Properties predicted by machine learning for known or invented materials (not first-principles results)

[ML-r2SCAN] Sr6Mg3Al2InAu10 in R3m, No. 160: imaginary part of the relative permittivity at 633 nm = 11.9
[ML-r2SCAN] Ni12Ag12PdPt7 in P-4m2, No. 115: imaginary part of the relative permittivity at 633 nm = 17.4
[ML-r2SCAN] Sc4Sn5Si2 in P2/m, No. 10: imaginary part of the relative permittivity at 633 nm = 24.3
[ML-r2SCAN] La2AgIn4Ga3 in P-4m2: imaginary part of the relative permittivity at 633 nm = 26.9
[ML-r2SCAN] LaScGe in P-62m, No. 189: imaginary part of the relative permittivity at 633 nm = 18.9
[ML-r2SCAN] Cr2Ag2Au in C2/m: imaginary part of the relative permittivity at 633 nm = 18.1
[ML-r2SCAN] LaRhIn5 in P4/mmm, No. 123: imaginary part of the relative permittivity at 633 nm = 24.5
[ML-r2SCAN] WPd9Ga2 in P4/mmm, No. 123: imaginary part of the relative permittivity at 633 nm = 37.3
[ML-r2SCAN] La2Pt4AlP3 in P-4m2, No. 115: imaginary part of the relative permittivity at 633 nm = 12.7
[ML-r2SCAN] Ir2CuAl2 in Cm: imaginary part of the relative permittivity at 633 nm = 19.4
[ML-r2SCAN] Tc2MnB in Cmcm, No. 63: imaginary part of the relative permittivity at 633 nm = 33.2
[ML-r2SCAN] Y4Au2Zn3 in P2/m, No. 10: imaginary part of the relative permittivity at 633 nm = 13.0
[ML-r2SCAN] Ca3Au4Al2 in C2/m, No. 12: imaginary part of the relative permittivity at 633 nm = 13.2
[ML-r2SCAN] Ba3PdAg2 in P63/mmc, No. 194: imaginary part of the relative permittivity at 633 nm = 9.3
[ML-r2SCAN] TiPd4Co in Cmme, No. 67: imaginary part of the relative permittivity at 633 nm = 34.4
[ML-r2SCAN] Y6NbVFeNi3 in I-43m, No. 217: imaginary part of the relative permittivity at 633 nm = 17.7
[ML-r2SCAN] Ni7AlSb2 in P-1, No. 2: imaginary part of the relative permittivity at 633 nm = 16.4
[ML-r2SCAN] LaNb15Cr3Si8N3 in P4/mmm, No. 123: imaginary part of the relative permittivity at 633 nm = 25.7
[ML-r2SCAN] Ca3Cu4Ga4 in Immm, No. 71: imaginary part of the relative permittivity at 633 nm = 11.5
[ML-r2SCAN] Ca2PdZn4 in I4/mmm, No. 139: imaginary part of the relative permittivity at 633 nm = 14.5
[ML-r2SCAN+rVV10] La3Sc3Ni2Bi2Sb4 in C2/m, No. 12: imaginary part of the relative permittivity at 633 nm = 15.8
[ML-r2SCAN] SrAlB4 in Pbam, No. 55: imaginary part of the relative permittivity at 633 nm = 7.9
[ML-r2SCAN] Y8IrCo2 in Ama2, No. 40: imaginary part of the relative permittivity at 633 nm = 20.0
[ML-r2SCAN] La2Ni3MgY4 in P-4m2: imaginary part of the relative permittivity at 633 nm = 17.5
[ML-r2SCAN] MgInFe8Tc2RhN2 in P2/m, No. 10: imaginary part of the relative permittivity at 633 nm = 23.0
[ML-r2SCAN] Ca7Al2Pd in P42/mnm, No. 136: imaginary part of the relative permittivity at 633 nm = 10.6
[ML-r2SCAN] Y3Ni4Sb4 in I-43m, No. 217: imaginary part of the relative permittivity at 633 nm = 15.8
[ML-r2SCAN] La2Ag2Al in P4/mbm, No. 127: imaginary part of the relative permittivity at 633 nm = 15.7
[ML-r2SCAN] BaSrAl2Zn4Ga2 in Fmm2, No. 42: imaginary part of the relative permittivity at 633 nm = 26.1
[ML-r2SCAN] Mg4Ti2In6Ru3Pt3 in Pmmm, No. 47: imaginary part of the relative permittivity at 633 nm = 21.2
[ML-r2SCAN] BaB2H2 in P-3m1, No. 164: imaginary part of the relative permittivity at 633 nm = 4.8
[ML-r2SCAN] La2Ni2Ag in P4/mbm, No. 127: imaginary part of the relative permittivity at 633 nm = 20.2